These calculated values have been blurred a little, so none is exact

Calculations on diffusing Ar interstitials in the 0 charge state in Al2O3 (R-3c) (corundum) with approximate r2SCAN (remark: The lowest form's or the saddle's largest moves, in the smaller cell and then in HSE06, add up to over 0.8 Å, so HSE06's value is less sure) yield a rate-limiting migration barrier (within the (0 0 1) plane) of 1.82 eV.
With approximate r2SCAN, we obtain for As on interstitial sites in the +3 charge state in HfO2 (monoclinic) a rate-limiting migration barrier (along [1 0 1]) of 3.28 eV.
With approximate HSE06, we obtain for interstitial Ge with charge 0 in cubic BN a hopping barrier for long-range diffusion (in all three dimensions) of 6.2 eV.
Calculations on Zr migration by the interstitial mechanism in SiC (P63mc) (4H, charge 0, unpaired electrons: 2) with approximate r2SCAN (remark: If the spin changes on the way, to 0 unpaired electrons, the barrier in r2SCAN could be as low as 1.45 eV; If the spin changes on the way, to 0 unpaired electrons, the barrier in HSE06 could be as low as 1.50 eV) yield a migration barrier (within the (0 0 1) plane) of 1.9 eV.